Ta₂C/Ga₂AsP(001) | ML-r2SCAN with HSE06 band edges (remark: this method failed a lab check) | electron barrier: 0.84 eV
CaGaAu in P63/mmc | ML-r²SCAN | formation energy: -0.73 eV per atom
ScPd₈Pt₃ in Pnma, no. 62 | ML-r2SCAN, quasi-harmonic to first order | mean linear thermal expansion at 300 K by r2SCAN: 11.0 10⁻⁶/K
Zr₄GeN₅ in R3̄m, no. 166 | ML-r²SCAN | bulk modulus: 212 GPa
non-crystalline Si–Te–Se (26 at.% Si, 55 at.% Te and 19 at.% Se) | ML-r2SCAN with HSE06's shift (remark: a learned potential made the glass; this method failed a lab check) | predicted Tauc gap: 1.12 eV
TiSn2O6 in P-421m | ML-r²SCAN | electron effective mass: 1.14 electron masses
MgNiP₂O₇ in P2₁/c, no. 14 | ML-HSE06, on the structure from r2SCAN+U | electronic permittivity: 2.77
LaSbS3 in P21/m | ML-r²SCAN | electron effective mass: 0.54 electron masses
Ti₃AlC(100)/Rb₂Se(110) interface, lattice match 3 | ML-r2SCAN+rVV10 with HSE06 band edges (remark: this method failed a lab check) | electron barrier: 0.20 eV
KAuSe₂ in P2₁/c, no. 14 | ML-PBEsol | bulk modulus: 24.8 GPa
(110)-oriented YIrGe surface in Pnma, no. 62 | ML-RPBE | adsorption energy of H by RPBE: -0.74 eV
junction between InₓGa₁₋ₓAs (x = 0.5) and InₓAl₁₋ₓP (x = 0.75) (substrate: InAs(001)) | ML-HSE06 + SOC (remark: this method failed a lab check) | hole barrier from the first layer into the second: 0.42 eV
Ca(BrO₃)₂·H₂O in C2/c, no. 15 | ML-HSE06 | electronic permittivity: 2.73
amorphous Si42La34Ti14Hf10 oxide | ML-r2SCAN+rVV10 (remark: a learned potential made the glass) | density: 4.79 g/cm³
NaGaSi₅As₄Se₂ in P31m, no. 157 | ML-r²SCAN | predicted band gap: 1.09 eV
junction between InₓGa₁₋ₓAs (x = 0.1875) and In₀.₈₇₅Ga₀.₁₂₅As₀.₁₈₇₅P₀.₈₁₂₅ (substrate: In₀.₉₆Ga₀.₀₄P(001)) | ML-HSE06 + SOC (remark: this method failed a lab check) | electron barrier from the first layer into the second: 0.14 eV